crystal & symmetry & system & theory & volumetric heat capacity at constant volume [MJ/(m³ K)] \\
\hline
Ba₄Ca₂Mg₂BeAs₆ & #72 & 300 K & ML-r2SCAN+rVV10 & 1.37 \\
Ba₂MgAl₂P₄O₁₆ & #1 & 300 K & ML-DFT-r2SCAN & 2.00 \\
CuRhSnS₄ & #91 & 300 K & ML-r2SCAN+rVV10 & 1.99 \\
Bi₃RuO₇ & #38 & 300 K & ML-DFT-r2SCAN & 2.44 \\
LaAl₂O₄ & #15 & 300 K & ML-DFT-r2SCAN & 2.21 \\
Mg₄Se₃Te & #160 & 300 K & ML-DFT-r2SCAN & 1.36 \\
La6BAu3O12 & P-3 & at 300 K & ML-r2SCAN+U & 2.08 \\
BaFe(PO₄)Cl₂ & #14 & 300 K & ML-r2SCAN+U & 1.84 \\
MgBeSn₂P₄ & #82 & 300 K & ML-DFT-r2SCAN & 1.58 \\
Sr₂SeS & #59 & 300 K & ML-r2SCAN+rVV10 & 1.37 \\
InBiS3 & Cmc21 & at 300 K & ML-r2SCAN+rVV10 & 1.55 \\
AsO₂ & #23 & 300 K & ML-DFT-r2SCAN & 2.06 \\